Al3Ga (Fm-3m), (111) surface by ML-r2SCAN => surface energy γ 0.75 J m-2
MgGa2–ZnO(000-1) interface by ML-r2SCAN => γ_int -2.47 J m-2
rhombohedral AgNiFe2Be2Sc4 (R3m, #160) by ML-PBEsol => G 38.9 GPa
ZrRh3 on InP(110) by ML-r²SCAN with HSE06 band edges (remark: this method failed a lab check) => Ec − EF at the interface 0.37 eV
Ni5Ir2Zn (Fmm2), (131) surface by ML-RPBE => DFT-RPBE adsorption energy E_ads of H -0.52 eV
a-Al0.42Ba0.34B0.24O0.81N0.347 by ML-r²SCAN+rVV10 (remark: a learned potential made the glass) => energy of formation -2.52 eV per atom
amorphous 67.5SiO2–27.8Y2O3–4.6La2O3 (mol%) by ML-r2SCAN (remark: a learned potential made the glass) => ΔEf -3.37 eV per atom
orthorhombic TcCaO3 (Pnma, #62) by ML-r²SCAN and HSE06 => ε_inf 5.93
monoclinic Al2GaF5 (Cm, #8) by ML-r²SCAN+rVV10 => hole eff. mass 1.11 mₑ
orthorhombic In2AgCu (Amm2, #38) by ML-r2SCAN => predicted VBM–CBM gap 0.00 eV
(011)-oriented orthorhombic ScCo2O4 surface (Imma, #74) by an ML model of the study of adsorption in HSE06 (starting from r²SCAN's structures) => adsorption energy E_ads of S at the HSE06 level -0.37 eV
GaAs1−xSbx (x = 0.8125)/GaSb heterostructure, strained to InP (110) by ML-HSE06 + SOC (remark: this method failed a lab check) => valence band lineup (first layer measured from the second layer) -0.17 eV
C2/c SrGa4O7(001) on P42/mnm SnO2(100) by ML-r²SCAN+rVV10 with HSE06 band edges => valence band lineup (film measured from the substrate) 0.48 eV
monoclinic strontium orthotellurate (P2_1/c, #14) by ML-r2SCAN => incompressibility 111 GPa
BaHBr(001) [P4/nmm] on top of BaS(100) [Fm-3m] by ML-r²SCAN+rVV10 (remark: this method failed a lab check) => work of separation (WoS) 0.38 J m-2
In0.5Ga0.5As/In0.1875Al0.8125As0.1875Sb0.8125 on Al0.9375Ga0.0625As0.4375Sb0.5625(001) by ML-HSE06 + SOC (remark: this method failed a lab check) => conduction band lineup (second layer measured from the first layer) 0.98 eV
SrxPb1−xHfO3 (x = 0.5)/BaZrxSn1−xO3 (x = 0.5) heterostructure, strained to LSAT (001) by an ML model of a dielectric-dependent hybrid + SOC (remark: this method failed a lab check) => valence band lineup (first layer measured from the second layer) 1.41 eV
Ge3N4(10-10) [P31c] covered by Ba2Nb5O9(001) [P4/mmm] by ML-r²SCAN+rVV10 with HSE06 band edges (remark: this method failed a lab check) => Ec − EF at the interface 1.57 eV
trigonal AlCe2SiTe3O3 (P-31m, #162), pair of Ce_Te and Te_Ce antisite defects, charge: 0 by ML-r²SCAN+rVV10 => formation energy of a pair of neighbouring anti-site defects 5.91 eV
amorphous 89.8ZnO–4.8In2O3–2.1La2O3–3.2SnO2 (mol%) by ML-r²SCAN+rVV10 (remark: a learned potential made the glass) => E 93 GPa
BiOI monolayer in contact with V(110) by ML-r²SCAN+rVV10 with HSE06 band edges (remark: this method failed a lab check) => Ec − EF at the interface -0.63 eV
orthorhombic Ti2Zr3Y2Ge2As2 (Immm, #71) by ML-r2SCAN => ωp 2.61 eV
monoclinic rubidium indium pyrophosphate (P2_1/c, #14) by ML-r²SCAN+U => average linear thermal expansivity at T = 300 K 10.1 ppm/K
monoclinic Tl15NaFr2Br18 (C2/m, #12) by ML-r²SCAN and r²SCAN+rVV10 => ε_inf 4.34
Ti5Si3 on ZnO(0001) by ML-r2SCAN => γ_int -2.02 J m-2
I4/mmm MoSi2(110) on P63/m AcCl3(10-10) by ML-r²SCAN+rVV10 with HSE06 band edges (remark: this method failed a lab check) => Ec − EF at the interface 1.85 eV
(01-12)-oriented rhombohedral InBe13AsS13 surface (R3, #146) by ML-r2SCAN => surface energy γ 0.66 J m-2
rhombohedral ZnBeSb2Te4As2Se4 (R-3m, #166) by ML-r²SCAN+rVV10 (remark: without LO-TO splitting) => highest optical phonon frequency at Γ 477 cm-1
Pd2In2O7 (Fd-3m), at 300 K by ML-r2SCAN => lattice contribution to thermal conductivity in the isotopically pure limit 12.4 W/mK
Zn-doped Pd at 600 K by ML-r2SCAN => segregation free energy at grain boundaries (ΔF_seg) -0.11 eV
a-B0.66Si0.34O1.017N0.436 by ML-r2SCAN (remark: a learned potential made the glass) => DC dielectric constant 4.20
InGaAs2(001) [P-4m2] [zincblende (100)] on top of YPo(100) [Fm-3m] by ML-r²SCAN+rVV10 (remark: this method failed a lab check) => work of separation (WoS) 1.14 J m-2